Surrogate-model predictions

Compound; Theory; Work of separation [J/m2]
cubic TiRu(100) on a fcc palladium(110) substrate; ML-predicted r2SCAN+rVV10; 5.6